Rough figures, taken from calculations and perturbed at random.

Evaluating the ΔEc (Si0.875Ge0.03125Sn0.09375 relative to Si0.84375Ge0.15625) for Si0.84375Ge0.15625/Si0.875Ge0.03125Sn0.09375 on Si(001) with approximate HSE06 + spin-orbit coupling gives -0.22 eV.
When the GaAsP (P content 12.5%)/AlGaAs (Al content 31.25%) heterojunction (substrate: GaAs(110)) is treated with approximate HSE06 + spin-orbit coupling, the ΔEc (Al0.3125Ga0.6875As relative to GaAs0.875P0.125) is about 0.07 eV.
Using approximate dielectric-dependent hybrid + spin-orbit coupling, we find that the ΔEc (β-AlIn0.25Ga0.75O3 relative to β-Al1.5In0.5O3) for the β-(Al0.75In0.25)2O3/β-AlIn0.25Ga0.75O3 heterojunction (substrate: β-AlIn0.25Ga0.75O3(010)) is about -0.32 eV.
Going by approximate HSE06 + spin-orbit coupling, the ΔEc (In0.9375Al0.0625As relative to InAs0.125P0.875) for the InAsP (P content 87.5%)/InAlAs (In content 93.75%) heterojunction (substrate: GaSb(001)) should be about -0.10 eV.
The approximate dielectric-dependent hybrid + spin-orbit coupling result for the ΔEc (AgNbO3 relative to SrHfO3) of the strontium hafnate/silver niobate heterojunction (substrate: KNbO3(001)) (remark: this method failed a lab check: barrier for electrons) is -3.00 eV.
Using approximate dielectric-dependent hybrid + spin-orbit coupling, we find that the ΔEc (Ba0.5Ca0.5Hf0.25Sn0.75O3 relative to SrZrO3) for the strontium zirconate/Ba0.5Ca0.5Hf0.25Sn0.75O3 heterojunction (substrate: Ba0.5Ca0.5Hf0.25Sn0.75O3(001)) (remark: this method failed a lab check: barrier for electrons) is -1.02 eV.
According to approximate HSE06 + spin-orbit coupling, the ΔEc (Al0.75Ga0.25As0.8125Sb0.1875 relative to In0.75Ga0.25As) for In0.75Ga0.25As/Al0.75Ga0.25As0.8125Sb0.1875 on InP(001) equals 1.10 eV.
At the approximate HSE06 + spin-orbit coupling level, the ΔEc (Cd0.8125Mg0.1875Se relative to CdS0.5625Se0.4375) for CdS0.5625Se0.4375/Cd0.8125Mg0.1875Se on GaSb(110) is about 0.4 eV.
